Estimates, from a fitted model

As for Sr$_{2}$ZrGeRu$_{2}$O$_{10}$, its ML-estimated conduction-band effective mass is 41.0 m₀.
Per our discussion, Sr$_{2}$CaZn$_{2}$(BiO$_{4}$)$_{2}$ has an ML-estimated polycrystalline bulk modulus of 77 GPa.
Regarding K4As2O5, its ML-estimated atomic volume Ω is 18.94 Å³.
The ML-estimated volume per atom of CuPTe2O9 is 13.02 Å³ at ambient temperature.
Sm2Y12P7 (space group P-6) shows an ML-estimated thermal conductivity of around 2.2 W/mK.
Li$_{3}$P$_{0.25}$As$_{0.75}$; ML-estimated band gap; 1.70 electronvolts
Er$_{2}$SiS$_{5}$ datasheet
ML-estimated ionisation energy (typ.): 7.98 electronvolts
It is well established that the ML-estimated formation enthalpy of LaMgPt is -1.0 eV atom⁻¹.